Machine-learning estimates, not calculations

1. Pnma Sr2Si(100) on Pmc21 AlInN2(010) [wurtzite (10-10)]: ML-r2SCAN+rVV10 W_sep 1.75 J m-2
2. antifluorite Rh2P (100) grown on tetragonal Pd4Se (100): ML-r2SCAN+rVV10 W_sep 3.58 J m-2
3. L21 Co2MnGe (100) grown on cubic TiIr3 (110): ML-r2SCAN+rVV10 W_sep 5.47 J m-2
4. trigonal BaMg2Sb2 (10-11) grown on trigonal SrMg2N2 (0001): ML-r2SCAN+rVV10 W_sep 0.75 J m-2